Surrogate-model predictions

With estimated r2SCAN+rVV10, we obtain for the Mo₃B₂ (100)/PrCuS₂ (001) interface (remark: this method failed a lab check: work of separation) a separation work of 2.33 J/m².
Calculations on P6/mmm SrAg5(0001) on Pm-3m ScAl3(100) with estimated r2SCAN+rVV10 yield a separation work of 2.25 J/m².
Calculations on the MgF₂ (100)/Mg₂SiO₄ (100) interface with estimated r2SCAN+rVV10 yield a separation work of 1.54 J/m².
Calculations on the PtF₄ (010)/Ta₂O₅ (110) interface with estimated r2SCAN+rVV10 yield a separation work of 0.89 J/m².
With estimated r2SCAN+rVV10, we obtain for the Ni₃N (101̄1)/Ti₂AlC (0001) interface a separation work of 4.71 J/m².
Calculations on AgMg (110) on a ZnF₂ (110) substrate with estimated r2SCAN+rVV10 (remark: this method failed a lab check: a work of adhesion's change between two substrates) yield an ideal work of separation (W_sep) of 1.05 J/m².
Calculations on the Gd₂BiO₂ (103)/CuSbS₂ (001) interface with estimated r2SCAN+rVV10 (remark: this method failed a lab check: work of separation) yield a separation work of 1.08 J/m².
With estimated r2SCAN+rVV10, we obtain for the WC (101̄0)/VP (101̄0) interface a separation work of 2.91 J/m².